## Y$_{5}$ScIr$_{6}$(010) [Cmmm]
ML-r²SCAN results
γ$_{surf}$: 1.52 J/m²

## RaCaSn [Pnma], Fe interstitial defect (Fe$_\text{i}$)
an ML model of the study of a defect (r²SCAN+rVV10, against HSE06's band edges) results
remark: further charges may be stable
E$_{form}$ (mid-gap Fermi level, growth conditions favoring the defect): 1.91 eV

## NbNiSi(210) [Pnma]
ML-r²SCAN results
γ$_{surf}$: 2.36 J/m²

## film of ZrIr$_{3}$ on O-terminated diamond (110)
ML-r²SCAN results
interfacial energy σ: 0.57 J/m²

## LiCl·H2Te [Cmcm], F on Te's site
ML-r²SCAN with HSE06 band edges results
remark: further charges may be stable
(0/+) level relative to the valence band maximum: 1.19 eV

## Bi$_{3}$TeSe$_{3}$(10$\bar{1}$) [P2$_{1}$/m]
ML-r²SCAN+rVV10 results
γ$_{surf}$: 0.25 J/m²

## Mg$_{6}$In$_{3}$O [Cmc2$_{1}$]
ML-r²SCAN results
estimated band gap E$_{g}$: 0.00 eV

## TiN (001)/CrB-structured YSi (010) interface
ML-r²SCAN+rVV10 results
remark: this method failed a lab check
work of interfacial separation per unit area: 1.35 J/m²

## AgSbO$_{2}$(110) [C2/c]
ML-r²SCAN+rVV10 results
γ$_{surf}$: 0.40 J/m²

## In$_{0.375}$Al$_{0.5}$Ga$_{0.125}$P/In$_{0.375}$Ga$_{0.625}$P interface on GaAs(001)
ML-HSE06 + SOC results
remark: this method failed a lab check
valence band offset of In$_{0.375}$Al$_{0.5}$Ga$_{0.125}$P with respect to In$_{0.375}$Ga$_{0.625}$P: -0.28 eV

## Mg$_{3}$RuO$_{5}$(121) [Pmmm]
ML-RPBE results
RPBE adsorption energy of H: -0.78 eV

## Y2Hf9ZnGa2C7 [P63/mmc]
ML-HSE06 results
estimated band gap E$_{g}$: 0.00 eV

## TiAl (101)/fluorite-structured CaF$_{2}$ (111) interface
ML-r²SCAN+rVV10 with HSE06 band edges results
Schottky barrier Φ$_{n}$: 2.81 eV

## BaSrGe(001) [Pnma]
ML-PBEsol results
γ$_{surf}$: 0.56 J/m²

## NbIr on AlP(001)
ML-r²SCAN with HSE06 band edges results
remark: this method failed a lab check
Schottky barrier Φ$_{n}$: 0.62 eV

## LiGa$_{6}$Cu$_{2}$Au$_{2}$ [Pmmm]
ML-r²SCAN results
bulk modulus B: 87 GPa